Approximate values from a learned model for known or invented materials.

Hg₅TeS₄ (I4̄m2), (1 1 6) surface plane
functional: an ML model of the study of adsorption in HSE06+D4 (starting from r2SCAN's structures)
HSE06-D4 adsorption energy of OH: 1.1 eV

Sc₄MgZn₃ (P4/mmm), neutral scandium vacancy, Sc-rich limit
functional: ML-DFT (r2SCAN)
defect formation enthalpy ΔHf: 1.9 eV